Estimated by a model fitted to DFT

Q: What does ML-r2SCAN+rVV10 give for cubic AlAs (100) deposited on rhombohedral RbLaS2 (10-14)?
A: The work per unit area to separate the interface into two free surfaces is 0.8 J m⁻².

Task: estimate the ML-r2SCAN+rVV10 result for tetragonal Mo3B2 (110) deposited on tetragonal Ta2Ni (110).
Answer: work per unit area to separate the interface into two free surfaces 6 J m⁻²

Q: What does ML-r2SCAN+rVV10 give for orthorhombic PtO2 (010) deposited on B3 AlSb (110)?
A: The work per unit area to separate the interface into two free surfaces is 3.7 J m⁻².

Task: estimate the ML-r2SCAN+rVV10 result for tetragonal YSi2 (001) deposited on NaCl-type ThP (100).
Answer: work per unit area to separate the interface into two free surfaces 1.5 J m⁻²

Q: What does ML-r2SCAN+rVV10 give for 3C-Ag (100) deposited on hexagonal CaAgAs (10-10) (remark: this method failed a lab check: work of separation)?
A: The work per unit area to separate the interface into two free surfaces is 1.7 J m⁻².

Q: What does ML-r2SCAN+rVV10 give for P21/c Pt5Se4(001) on Pm-3m ScRh3(111)?
A: The work per unit area to separate the interface into two free surfaces is 2.5 J m⁻².

Q: What does ML-r2SCAN+rVV10 give for Pnma TiSi(110) on R-3 BaSnF6(01-12) (remark: this method failed a lab check: work of separation)?
A: The work per unit area to separate the interface into two free surfaces is 0.9 J m⁻².

Q: What does ML-r2SCAN+rVV10 give for cubic MnS (100) deposited on orthorhombic ZnAs (010)?
A: The work per unit area to separate the interface into two free surfaces is 0.7 J m⁻².